Estimates for ideal, clean interfaces

Calculations on Y₅Si₃(0001) on Os(0001) with surrogate r2SCAN+rVV10 yield a work of interfacial separation of 3.76 J/m^2.

With surrogate r2SCAN+rVV10, we obtain for Fe₃Si(100) on Au(110) a work of interfacial separation of 3.83 J/m^2.

With surrogate r2SCAN+rVV10, we obtain for TiIr₃(100) on PbBr₂(001) (remark: this method failed a lab check: work of separation) a work of interfacial separation of 1.47 J/m^2.

With surrogate r2SCAN+rVV10, we obtain for hexagonal NbN(10-12) on TaMoN(001) a work of interfacial separation of 2.98 J/m^2.

With surrogate r2SCAN+rVV10, we obtain for CuInS₂(101) on InGaP₂(100) [zincblende (110)] a work of interfacial separation of 0.84 J/m^2.

Calculations on MoSe₂(0001) on Ca₃WO₆(010) with surrogate r2SCAN+rVV10 yield a work of interfacial separation of 0.35 J/m^2.

Calculations on Fm-3m Pd(100) on P21/c Bi2O3(010) with surrogate r2SCAN+rVV10 (remark: this method failed a lab check: work of separation) yield a work of interfacial separation of 0.99 J/m^2.

With surrogate r2SCAN+rVV10, we obtain for AgMg(110) on top of Mo-terminated Mo₃Si(110) (remark: this method has passed no lab check, and failed one on pairs that react) a work of separation (WoS) of 2.73 J/m^2.

With surrogate r2SCAN+rVV10, we obtain for Zr₅Si₃(10-10) on Au(111) a work of interfacial separation of 3.76 J/m^2.

Calculations on HfSe₂(0001) on SrGa₂Te₄(110) with surrogate r2SCAN+rVV10 yield a work of interfacial separation of 0.22 J/m^2.

With surrogate r2SCAN+rVV10, we obtain for BaNbO₃(111) on Pd₂Si(11-21) a work of interfacial separation of 3.06 J/m^2.

With surrogate r2SCAN+rVV10, we obtain for SiTe₂(10-10) on PdCoO₂(0001) a work of interfacial separation of 2.66 J/m^2.

Calculations on TaAs₂(20-1) on SrSb₂O₆(10-11) with surrogate r2SCAN+rVV10 (remark: this method failed a lab check: work of separation) yield a work of interfacial separation of 0.98 J/m^2.

Calculations on Mo₂N(101) on Pd₂₀Te₇(11-20) with surrogate r2SCAN+rVV10 yield a work of interfacial separation of 4.09 J/m^2.

With surrogate r2SCAN+rVV10, we obtain for FeNi₃(100) on K₂SnCl₆(100) (remark: this method failed a lab check: work of separation) a work of interfacial separation of 0.45 J/m^2.

With surrogate r2SCAN+rVV10, we obtain for ThSe(100) on Ta₂C(01-11) a work of interfacial separation of 1.99 J/m^2.

Calculations on CuGaS₂(110) on Cu₃VS₄(110) with surrogate r2SCAN+rVV10 yield a work of interfacial separation of 0.84 J/m^2.

Calculations on I41/amd YSi2(103) on Pmn21 Cu3AsS4(110) with surrogate r2SCAN+rVV10 (remark: this method failed a lab check: work of separation) yield a work of interfacial separation of 1.31 J/m^2.

Calculations on Al(100) on MgSe₂(110) with surrogate r2SCAN+rVV10 (remark: this method failed a lab check: work of separation) yield a work of interfacial separation of 1.01 J/m^2.

Calculations on P4/mmm PdHg(101) on C2/m NbAs2(10-1) with surrogate r2SCAN+rVV10 yield a work of interfacial separation of 1.48 J/m^2.

Calculations on SnO₂(101) on CoAl₂O₄(111) with surrogate r2SCAN+rVV10 yield a work of interfacial separation of 2.18 J/m^2.

With surrogate r2SCAN+rVV10, we obtain for Li(110) on YSe(100) a work of interfacial separation of 0.71 J/m^2.

Calculations on Ba₂ZnSb₂(110) on t-HfO₂(100) with surrogate r2SCAN+rVV10 yield a work of interfacial separation of 0.66 J/m^2.

With surrogate r2SCAN+rVV10, we obtain for Ba₂ZnAs₂(010) on AgCd₂GaS₄(100) a work of interfacial separation of 1.09 J/m^2.